Surrogate-model predictions for known or invented materials (not simulated directly)

BaC4O4 [I4/mcm] was studied in ML-DFT-r2SCAN, where its elastic tensor component C$_{33}$ equals 130 GPa. Na2Mg2SbAs [P4mm] was studied in ML-r2SCAN+rVV10 shifted to the HSE06 gap, where its absorption threshold for vertical transitions at α = 10 μm⁻¹ equals 2.70 eV.